Estimated by a model fitted to DFT

- cubic La(111) with a NbGe₂(0001) overlayer: ML-r2SCAN+rVV10 work of separation (WoS) 2.8 J m⁻²
- CaMg₂Bi₂(0001) with a BaWO₄(001) overlayer: ML-r2SCAN+rVV10 work of separation (WoS) 0.7 J m⁻²
- LiO(101̄2) with a CuCl(110) overlayer: ML-r2SCAN+rVV10 work of separation (WoS) 0.4 J m⁻²
- Fm-3m Rh(100) on P4/mmm NbIr(100): ML-r2SCAN+rVV10 work of separation (WoS) 5.2 J m⁻²
- CdBr₂(0001) with a LaSn₃(111) overlayer: ML-r2SCAN+rVV10 (remark: this method failed a lab check: work of separation) work of separation (WoS) 0.4 J m⁻²
- NbIr₃(100) with a PtIn₂(111) overlayer: ML-r2SCAN+rVV10 work of separation (WoS) 3.2 J m⁻²
- tetragonal YSi₂(001) with a Pd₃Sn(111) overlayer: ML-r2SCAN+rVV10 work of separation (WoS) 2.7 J m⁻²
- F-43m CuI(110) on R-3 ZnTiO3(10-14): ML-r2SCAN+rVV10 work of separation (WoS) 0.4 J m⁻²
- SrMg₂N₂(0001) with a MgF₂(110) overlayer: ML-r2SCAN+rVV10 work of separation (WoS) 0.7 J m⁻²
- Nb₃Te₄(101̄0) with a Mn₂Au(001) overlayer: ML-r2SCAN+rVV10 work of separation (WoS) 1.9 J m⁻²
- P6/mmm HfB2(0001) on I4/mmm In(101): ML-r2SCAN+rVV10 work of separation (WoS) 3 J m⁻²
- Cr(110)/GeO₂(0001) (quartz type): ML-r2SCAN+rVV10 (remark: this method failed a lab check: a work of adhesion's change between two substrates) interfacial cleavage energy 1.7 J m⁻²
- AgAlS₂(101) with a Pa(110) overlayer: ML-r2SCAN+rVV10 (remark: this method failed a lab check: work of separation) work of separation (WoS) 2.3 J m⁻²
- Th₃N₄(0001) with a BaS₃(101) overlayer: ML-r2SCAN+rVV10 work of separation (WoS) 0.8 J m⁻²
- CaGeN₂(001) with a K₂HgO₂(001) overlayer: ML-r2SCAN+rVV10 work of separation (WoS) 0.8 J m⁻²
- P63/mcm Hf5Ge3(10-10) on P21/m Ta2Se3(10-1): ML-r2SCAN+rVV10 work of separation (WoS) 2 J m⁻²